{"formula": "YIr2 in contact with SiGe(100)", "xc": "ML-r2SCAN with HSE06 band edges", "remark": "this method failed a lab check", "electron barrier [eV]": 0.55}
{"formula": "YIr in contact with InAlP2(110)", "xc": "ML-r2SCAN with HSE06 band edges", "remark": "this method failed a lab check", "electron barrier [eV]": 0.91}